{"formula": "monolayer GeSe on TiSe2", "xc": "ML-r2SCAN+rVV10 with HSE06 band edges", "remark": "this method failed a lab check", "n-type SBH [eV]": 1.80}
{"formula": "1L GaSe/graphite", "xc": "ML-r2SCAN+rVV10 with HSE06 band edges", "remark": "this method failed a lab check", "n-type SBH [eV]": 1.20}
{"formula": "1L Sb₂Te₃/Ag(100)", "xc": "ML-r2SCAN+rVV10 with HSE06 band edges", "remark": "this method failed a lab check", "n-type SBH [eV]": -0.30}
{"formula": "1L SnS/Ru(112̄0)", "xc": "ML-r2SCAN+rVV10 with HSE06 band edges", "remark": "this method failed a lab check", "n-type SBH [eV]": 0.65}
{"formula": "1L ZrS₃/Ga(010)", "xc": "ML-r2SCAN+rVV10 with HSE06 band edges", "remark": "this method failed a lab check", "n-type SBH [eV]": 0.12}
{"formula": "1L SnS₂/NiTe₂", "xc": "ML-r2SCAN+rVV10 with HSE06 band edges", "remark": "this method failed a lab check", "n-type SBH [eV]": 0.25}
{"formula": "1L α-In₂Se₃ (tetrahedral In down)/TaS₂", "xc": "ML-r2SCAN+rVV10 with HSE06 band edges", "remark": "this method failed a lab check", "n-type SBH [eV]": 1.38}
{"formula": "1L SnS₂/MoSi₂(110)", "xc": "ML-r2SCAN+rVV10 with HSE06 band edges", "remark": "this method failed a lab check", "n-type SBH [eV]": 0.32}
{"formula": "monolayer InSe on Os(0001)", "xc": "ML-r2SCAN+rVV10 with HSE06 band edges", "remark": "this method failed a lab check", "n-type SBH [eV]": 0.74}
{"formula": "1L α-In₂Se₃ (octahedral In down)/Ir(111)", "xc": "ML-r2SCAN+rVV10 with HSE06 band edges", "remark": "this method failed a lab check", "n-type SBH [eV]": -0.28}
{"formula": "1L α-In₂Se₃ (tetrahedral In down)/TiN(100)", "xc": "ML-r2SCAN+rVV10 with HSE06 band edges", "remark": "this method failed a lab check", "n-type SBH [eV]": -0.11}
{"formula": "1L SnS₂/AuAl₂(111)", "xc": "ML-r2SCAN+rVV10 with HSE06 band edges", "remark": "this method failed a lab check", "n-type SBH [eV]": 0.35}
{"formula": "1L GaTe/NbSe₂", "xc": "ML-r2SCAN+rVV10 with HSE06 band edges", "remark": "this method failed a lab check", "n-type SBH [eV]": 1.68}
{"formula": "1L Bi₂Se₃/ZrC(100)", "xc": "ML-r2SCAN+rVV10 with HSE06 band edges", "remark": "this method failed a lab check", "n-type SBH [eV]": -0.85}
{"formula": "1L GaSe/TiS₂", "xc": "ML-r2SCAN+rVV10 with HSE06 band edges", "remark": "this method failed a lab check", "n-type SBH [eV]": 2.39}
{"formula": "monolayer GaS on CuZn(110)", "xc": "ML-r2SCAN+rVV10 with HSE06 band edges", "remark": "this method failed a lab check", "n-type SBH [eV]": 0.87}
{"formula": "monolayer WS2 on IrTe2", "xc": "ML-r2SCAN+rVV10 with HSE06 band edges", "remark": "this method failed a lab check", "n-type SBH [eV]": 1.10}
{"formula": "monolayer MoSi2N4 on Tl(0001)", "xc": "ML-r2SCAN+rVV10 with HSE06 band edges", "remark": "this method failed a lab check", "n-type SBH [eV]": 0.01}
{"formula": "monolayer ZrSe2 on W(100)", "xc": "ML-r2SCAN+rVV10 with HSE06 band edges", "remark": "this method failed a lab check", "n-type SBH [eV]": 0.36}
{"formula": "1L h-BN/HfTe₂", "xc": "ML-r2SCAN+rVV10 with HSE06 band edges", "remark": "this method failed a lab check", "n-type SBH [eV]": 3.75}
{"formula": "1L GeS/graphite", "xc": "ML-r2SCAN+rVV10 with HSE06 band edges", "remark": "this method failed a lab check", "n-type SBH [eV]": 1.55}
{"formula": "1L MoSSe (S side down)/Rh(100)", "xc": "ML-r2SCAN+rVV10 with HSE06 band edges", "remark": "this method failed a lab check", "n-type SBH [eV]": 0.75}
{"formula": "1L GaTe/Ni(111)", "xc": "ML-r2SCAN+rVV10 with HSE06 band edges", "remark": "this method failed a lab check", "n-type SBH [eV]": 0.70}
{"formula": "1L MoS₂/Ta(110)", "xc": "ML-r2SCAN+rVV10 with HSE06 band edges", "remark": "this method failed a lab check", "n-type SBH [eV]": 0.88}